Al2HfO4S (space group P2_1/c) by ML-r²SCAN+rVV10 → bulk modulus K 178 GPa
Fe2O12W3 (space group C2/c) by ML-r²SCAN+U → bulk modulus K 52 GPa
Al15Ga7Pd6Ti5U7 (space group Cmcm) by ML-r2SCAN meta-GGA → bulk modulus K 107 GPa
Ge4Ni4Sm3 (space group Immm) by ML-r2SCAN meta-GGA → bulk modulus K 115 GPa
EuMnSi2 (space group Cmcm) by ML-r²SCAN+rVV10 → bulk modulus K 75 GPa
ordered SrSn0.5Si0.5 (space group Amm2) by ML-r2SCAN meta-GGA → bulk modulus K 40.1 GPa
La3O9Te3Tl5 (space group Pbca) by ML-r²SCAN+rVV10 → bulk modulus K 43.9 GPa
ordered Hf0.25Zr0.75Mn2 (space group R3m) by ML-r2SCAN meta-GGA → bulk modulus K 78 GPa
As6Cu2In5O24 (space group P-1) by ML-r²SCAN+U → bulk modulus K 99 GPa
InNaSe2 (space group R-3m) by ML-r²SCAN+rVV10 → bulk modulus K 46.0 GPa
AsBi4La8S2Sb (space group P2/m) by ML-r²SCAN+rVV10 → bulk modulus K 62 GPa
HfO6P2Sc (space group P1) by ML-r²SCAN+U → bulk modulus K 56 GPa
Ti2IrAgZn2In2 (space group P-4m2) by ML-r2SCAN meta-GGA → bulk modulus K 132 GPa
AsCsEuSe3 (space group P2_1/c) by ML-r²SCAN+rVV10 → bulk modulus K 22.2 GPa
HfZr4Zn (space group P4/mmm) by ML-r2SCAN meta-GGA → bulk modulus K 97 GPa
Nd2N (space group R-3m) by ML-r2SCAN meta-GGA → bulk modulus K 60 GPa